Surrogate-model predictions

1. ZrSi (001)/Ca2ZnN2 (110) stack: ML-r²SCAN+rVV10 (remark: this method failed a lab check: work of separation) work of interfacial separation 1.77 J m-2
2. TaGe2 (0001)/CaI2 (0001) stack: ML-r²SCAN+rVV10 (remark: this method failed a lab check: work of separation) work of interfacial separation 0.31 J m-2
3. Pd4S (001)/Cu3Au (110) stack: ML-r²SCAN+rVV10 work of interfacial separation 3.57 J m-2
4. P-3m1 Ni2In3(0001) on Pnma GeSe(001): ML-r²SCAN+rVV10 (remark: this method failed a lab check: work of separation) work of interfacial separation 1.04 J m-2
5. V2AlC (0001)/Si2N2O (100) stack: ML-r²SCAN+rVV10 (remark: this method failed a lab check: work of separation) work of interfacial separation 3.91 J m-2
6. Pm-3m ErMg(100) on Fm-3m YB12(100): ML-r²SCAN+rVV10 work of interfacial separation 3.84 J m-2
7. W (110)/rock salt-structured HfN (001) interface: ML-r²SCAN+rVV10 (remark: this method has passed no lab check, and failed one on pairs that react) work of separation (WoS) 3.83 J m-2
8. WN (0001)/V2AlC (0001) stack: ML-r²SCAN+rVV10 work of interfacial separation 7.25 J m-2